Estimates for ideal, clean interfaces

ML-r2SCAN+rVV10 gives Cmmm Ta5B6(010) on Cmmm CdUO4(010) (remark: this method failed a lab check: work of separation) a work per unit area to separate the interface into two free surfaces of 1.65 J/m².